Estimated by a model fitted to DFT

Fd-3m YPt2(110) on R-3m Ca2PI(10-14)
functional: surrogate r²SCAN+rVV10
remark: this method failed a lab check: work of separation
work of interfacial separation: 1.6 J m-2

BaMg2Bi2 (10-11)/InSbS3 (001)
functional: surrogate r²SCAN+rVV10
work of interfacial separation: 0.5 J m-2

LaCu2 (0001)/hexagonal zinc sulfide (10-10)
functional: surrogate r²SCAN+rVV10
remark: this method failed a lab check: work of separation
work of interfacial separation: 1.4 J m-2

titanium disilicide (001) [Fddd]/lanthanum fluoride selenide (0001)
functional: surrogate r²SCAN+rVV10
remark: this method failed a lab check: work of separation
work of interfacial separation: 1.3 J m-2

P213 PdGa(100) on P213 CoSi(100)
functional: surrogate r²SCAN+rVV10
work of interfacial separation: 2.6 J m-2

zirconium monosilicide (010)/NaMgAs (101)
functional: surrogate r²SCAN+rVV10
remark: this method failed a lab check: work of separation
work of interfacial separation: 0.7 J m-2

zirconium nitride (100)/Sr2Sn (100)
functional: surrogate r²SCAN+rVV10
remark: this method failed a lab check: work of separation
work of interfacial separation: 0.9 J m-2

Fd-3m Bi2Ir2O7(111) on C2/m TaSb2(10-1)
functional: surrogate r²SCAN+rVV10
work of interfacial separation: 1.4 J m-2

Fm-3m Ir(111) on R-3m YOF(0001)
functional: surrogate r²SCAN+rVV10
remark: this method failed a lab check: work of separation
work of interfacial separation: 0.5 J m-2

tantalum monoboride (010)/molybdenum (100)
functional: surrogate r²SCAN+rVV10
work of interfacial separation: 8 J m-2

tungsten carbide (10-11)/aluminum diboride (10-11)
functional: surrogate r²SCAN+rVV10
work of interfacial separation: 3.6 J m-2

bismuth oxybromide (001)/lithium chloride (100)
functional: surrogate r²SCAN+rVV10
work of interfacial separation: 0.2 J m-2

P-3m1 PdTe2(0001) on Cmm2 V2MoO8(010)
functional: surrogate r²SCAN+rVV10
remark: this method failed a lab check: work of separation
work of interfacial separation: 0.4 J m-2

platinum manganese (101)/tantalum ditelluride (20-1)
functional: surrogate r²SCAN+rVV10
work of interfacial separation: 1.2 J m-2

Pm-3m Sc3InN(110) on Fm-3m TaN(100)
functional: surrogate r²SCAN+rVV10
work of interfacial separation: 2 J m-2

PrHg (110)/AlInN2 (010) [wurtzite (10-10)]
functional: surrogate r²SCAN+rVV10
remark: this method failed a lab check: work of separation
work of interfacial separation: 2.5 J m-2

Fm-3m Al(110) on P63/mmc Pt2Si3(0001)
functional: surrogate r²SCAN+rVV10
work of interfacial separation: 2.6 J m-2

ruthenium diantimonide (010)/hafnium trisulfide (001)
functional: surrogate r²SCAN+rVV10
work of interfacial separation: 0.3 J m-2

lithium hydroxide (001)/rhombohedral lanthanum aluminate (11-20)
functional: surrogate r²SCAN+rVV10
work of interfacial separation: 0.6 J m-2

palladium monogermanide (111)/tantalum diboride (0001)
functional: surrogate r²SCAN+rVV10
work of interfacial separation: 3.9 J m-2

wurtzite copper(I) iodide (10-10)/bismuth selenide (0001)
functional: surrogate r²SCAN+rVV10
work of interfacial separation: 0.3 J m-2

Cmcm YSi(010) on R-3m KErS2(10-14)
functional: surrogate r²SCAN+rVV10
remark: this method failed a lab check: work of separation
work of interfacial separation: 1.3 J m-2

barium zirconate (110)/indium fluoride (01-12)
functional: surrogate r²SCAN+rVV10
work of interfacial separation: 2.1 J m-2

Nb5Se4 (110)/iridium (100)
functional: surrogate r²SCAN+rVV10
work of interfacial separation: 2.9 J m-2

Ca3SnO (110)/osmium monosilicide (110)
functional: surrogate r²SCAN+rVV10
work of interfacial separation: 2.1 J m-2

molybdenum mononitride (10-10)/zinc-blende boron nitride (100)
functional: surrogate r²SCAN+rVV10
remark: this method failed a lab check: work of separation
work of interfacial separation: 2.3 J m-2

Cu2SnTe3 (101)/CoPt (100)
functional: surrogate r²SCAN+rVV10
work of interfacial separation: 2.6 J m-2

YPd3 (111)/Ti3O (0001)
functional: surrogate r²SCAN+rVV10
work of interfacial separation: 4.3 J m-2

film of hafnium (0001) on lanthanum gallate (120)
functional: surrogate r²SCAN+rVV10
remark: this method failed a lab check: a work of adhesion's change between two substrates
work of separation (WoS): 2.9 J m-2

indium niobate (110)/gadolinium orthogallate (100)
functional: surrogate r²SCAN+rVV10
work of interfacial separation: 2.3 J m-2

t-ZrO2 (101)/copper gallium diselenide (101)
functional: surrogate r²SCAN+rVV10
work of interfacial separation: 0.6 J m-2

Pd2Ge (11-21)/LaGa2 (0001)
functional: surrogate r²SCAN+rVV10
work of interfacial separation: 2.8 J m-2